# Approximate values from a learned model for real and hypothetical materials (not calculations)

Sr2MnWO6 (space group I4/m, #87) was studied in ML-r²SCAN+U shifted to the HSE06 gap, where its Δn (long-wavelength limit) equals 0.015.

Within ML-r²SCAN shifted to the HSE06 gap, YTeF (space group P6_3/mmc, #194) is found to have a Δn (long-wavelength limit) of 0.18.

Ge5H9NO2PbS (space group P2_1, #4) was studied in ML-r²SCAN+rVV10 shifted to the HSE06 gap, where its Δn (long-wavelength limit) equals 0.10.

Cs2Mg3GeSb6N2 (space group C2/c, #15) was studied in ML-r²SCAN+rVV10 shifted to the HSE06 gap, where its Δn (long-wavelength limit) equals 0.4.

Within ML-r²SCAN+rVV10 shifted to the HSE06 gap, Ba2ZnSe3 (space group Pnma, #62) is found to have a Δn (long-wavelength limit) of 0.03.

Sr3Y2O5Cl2 (space group I4/mmm, #139) was studied in ML-r²SCAN shifted to the HSE06 gap, where its Δn (long-wavelength limit) equals 0.010.

Within ML-r²SCAN+rVV10 shifted to the HSE06 gap, CsCeCdTe3 (space group Cmcm) is found to have a Δn (long-wavelength limit) of 0.12.

NaNd3GeS7 (space group P6_3, #173) was studied in ML-r²SCAN shifted to the HSE06 gap, where its Δn (long-wavelength limit) equals 0.016.

Within ML-r²SCAN+U shifted to the HSE06 gap, Sr3FeNbO7 (space group Aea2) is found to have a Δn (long-wavelength limit) of 0.03.

C14H18CaO6 (space group P2_1/c, #14) was studied in ML-r²SCAN+rVV10 shifted to the HSE06 gap, where its Δn (long-wavelength limit) equals 0.15.

Within ML-r²SCAN+U+rVV10 shifted to the HSE06 gap, Mn3In2F8 (space group C2/m, #12) is found to have a Δn (long-wavelength limit) of 0.07.

MgZn4HgF12 (space group Pmmn, #59) was studied in ML-r²SCAN shifted to the HSE06 gap, where its Δn (long-wavelength limit) equals 0.016.